ML estimates for real and hypothetical materials

* Ca8AuN4 (Ia-3d): ML-r²SCAN+rVV10 E_form -0.9 eV atom⁻¹
* monoclinic CsYF₄ (C2/c), (100) face: ML-r²SCAN+rVV10 E_surf 0.4 J/m2
* triclinic KZn₃GaTe₅ (P1): ML-r²SCAN ion-clamped dielectric constant (r²SCAN) 7.1
* NaFr3Hg2O4 (P21), (001) surface: ML-r²SCAN E_surf 0.2 J/m2
* Bi3AlAs4 (P-43m), Bi vacancy, in the growth that favours it most: ML-r²SCAN+rVV10 with HSE06 band edges (remark: further charges may be stable) energy of defect formation with the Fermi level at the gap centre 1.5 eV
* monolayer HfS2 on PdBi2: ML-r²SCAN+rVV10 work of separation without relaxation 0.4 J/m2
* La5Pr2Al5Co2 (C2/m): ML-r²SCAN, quasi-harmonic to first order α_V/3 at 300 K (r2SCAN) 12 ppm/°C
* orthorhombic Sr₃CaAs₂N (Immm), (011) face: ML-r²SCAN+rVV10 electron work function 2.7 eV
* glassy SiBLaOx (Si:B:La = 55:24:21): ML-r²SCAN with HSE06's shift (remark: a learned potential made the glass; this method failed a lab check) predicted E_g (Tauc) 6.6 eV
* SrReHO3F4 (P21/c): ML-r²SCAN+rVV10 bulk modulus B_0 41 GPa
* tetragonal V₂Fe₇Co₂Ni (P4/mmm): ML-r²SCAN E_form -0.1 eV atom⁻¹
* orthorhombic La₃Au₂Zn (Cmmm): ML-r²SCAN ω_p 4.2 eV